C18H14BrNO2S [Cm]
functional: ML-r2SCAN meta-GGA
specific heat at constant volume at 298 K: 0.898 J/g·K

Ag5Se6Sr2Y [C2/m]
functional: ML-r2SCAN meta-GGA
specific heat at constant volume at 298 K: 0.265 J/g·K

CuFe4O10Sc2 [P2_1/c]
functional: ML-r2SCAN meta-GGA
specific heat at constant volume at 298 K: 0.614 J/g·K

Mg2AsP [P212121]
functional: ML-r2SCAN meta-GGA
specific heat at constant volume at 298 K: 0.585 J/g·K

Cu2Pb2PuS5 [Cm]
functional: ML-r2SCAN meta-GGA
specific heat at constant volume at 298 K: 0.248 J/g·K

Zn2Ge2S6 [C2/c]
functional: ML-r²SCAN+rVV10
specific heat at constant volume at 298 K: 0.474 J/g·K

InAlF4 [P321]
functional: ML-r²SCAN+U
specific heat at constant volume at 298 K: 0.561 J/g·K

F2KLi [C2/c]
functional: ML-r2SCAN meta-GGA
specific heat at constant volume at 298 K: 0.99 J/g·K

BaFrS4Sb [P2_1/m]
functional: ML-r²SCAN+rVV10
specific heat at constant volume at 298 K: 0.272 J/g·K

Ga3AlN4 [Cm]
functional: ML-r2SCAN meta-GGA
specific heat at constant volume at 298 K: 0.463 J/g·K

TbScO3 [Pnma]
functional: ML-r²SCAN+U
specific heat at constant volume at 298 K: 0.391 J/g·K

Al2KNaO9Sb2 [Pnma]
functional: ML-r2SCAN meta-GGA
specific heat at constant volume at 298 K: 0.545 J/g·K

BaCu4TiO(PO4)4 [P4/nmm]
functional: ML-r2SCAN meta-GGA
specific heat at constant volume at 298 K: 0.539 J/g·K

As3Ge2Mg2N [C2]
functional: ML-r2SCAN meta-GGA
specific heat at constant volume at 298 K: 0.405 J/g·K

Ca2O8P2Pd [C2/m]
functional: ML-r2SCAN meta-GGA
specific heat at constant volume at 298 K: 0.585 J/g·K

CaPSe [Pm]
functional: ML-r2SCAN meta-GGA
specific heat at constant volume at 298 K: 0.460 J/g·K

As6Ca5Ge2 [Pbam]
functional: ML-r2SCAN meta-GGA
specific heat at constant volume at 298 K: 0.389 J/g·K

Ba2MgOSb [P2_1/m]
functional: ML-r²SCAN+rVV10
specific heat at constant volume at 298 K: 0.267 J/g·K

AlH20Mg3Rb11 [I4/mcm]
functional: ML-r2SCAN meta-GGA
specific heat at constant volume at 298 K: 0.527 J/g·K

CoO7SeW [C2]
functional: ML-r²SCAN+U
specific heat at constant volume at 298 K: 0.415 J/g·K

Ba4Gd2O12RuSb [C2/m]
functional: ML-r2SCAN meta-GGA
specific heat at constant volume at 298 K: 0.325 J/g·K

Al3Zr5 [P6_3/mcm]
functional: ML-r2SCAN meta-GGA
specific heat at constant volume at 298 K: 0.344 J/g·K

BaPdGa3 [Pm]
functional: ML-r2SCAN meta-GGA
specific heat at constant volume at 298 K: 0.267 J/g·K

As4BeGe2Zn [I-42m]
functional: ML-r2SCAN meta-GGA
specific heat at constant volume at 298 K: 0.345 J/g·K